Approximate values from a learned model for materials that may not exist:

Compound & Symmetry & System & Theory & Remark & Result \\
\hline
TaV₂/SiGe(110) & - & - & ML-r²SCAN & - & interfacial energy 0.2 J/m^2 \\
C₂₃H₂₉Se₄P & P1 & - & ML-r2SCAN+rVV10 & - & shear modulus μ 4.4 GPa \\
a-Ga–Sb–S (16 at.% Ga, 74 at.% Sb and 10 at.% S) & - & - & ML-r2SCAN+rVV10 & a learned potential made the glass & modulus of elasticity 37 GPa \\
Y3GaN4 & Cm & Zr on Y's site & ML-HSE & further charges may be stable & (1+/0) thermodynamic transition level above the valence band edge 2.2 eV \\
a-Si₀.₅₃Al₀.₃₆Ta₀.₁₁Ox & - & - & ML-r²SCAN & a learned potential made the glass & predicted band gap (tail states included) 4.0 eV \\
body-centered tetragonal In & - & dilute limit of Se doping & ML-r²SCAN & - & ΔH_sol (elemental solute reference) -0.1 eV \\
Si0.84375Ge0.0625Sn0.09375/Si0.71875Ge0.28125 on Si0.75Ge0.25(001) & - & - & ML-HSE06+SOC & this method failed a lab check & VBO (Si₀.₈₄₃₇₅Ge₀.₀₆₂₅Sn₀.₀₉₃₇₅ − Si₀.₇₁₈₇₅Ge₀.₂₈₁₂₅) 0.2 eV \\
AlGaAs (Al content 6.25%)/AlAsSb (Sb content 25%) heterostructure on a (110) GaSb substrate & - & - & ML-HSE06+SOC & this method failed a lab check & VBO (Al₀.₀₆₂₅Ga₀.₉₃₇₅As − AlAs₀.₇₅Sb₀.₂₅) 0.3 eV \\
R-3m SrZrN2(10-14) on Cmcm Sr3Sn2O7(100) & - & - & ML-r2SCAN+rVV10 with HSE06 band edges & - & VBO (SrZrN₂ − Sr₃Sn₂O₇) 2.7 eV \\
Cd₂ZnS₃ & Imm2 & - & ML-HSE & - & predicted band gap 2.4 eV \\
Zr(0001) on La₂SiO₅(1̄01) & - & - & ML-r2SCAN+rVV10 & this method failed a lab check & W_sep 1.6 J/m^2 \\
YSr2PtAu2Hf3 & Amm2 & - & ML-r²SCAN & - & shear modulus μ 30 GPa \\